At the ML-r2SCAN+rVV10 level, a Fe(100) contact to monolayer arsenene shows an ideal work of separation (unrelaxed) of 2.80 J m-2.

At the ML-r2SCAN+rVV10 level, an AuIn2(111) contact to monolayer WSe2 shows an ideal work of separation (unrelaxed) of 0.39 J m-2.